# Values estimated by a neural network (not simulated directly)

We ran ML-DFT (r2SCAN) on non-crystalline Si0.61La0.39O1.805 (remark: a learned potential made the glass) and found that its energy of formation is -3.26 eV per atom.
When non-crystalline Al0.64Mg0.31Ta0.05O1.395 is calculated with ML-DFT (r2SCAN) (remark: a learned potential made the glass), the energy of formation is -3.04 eV per atom.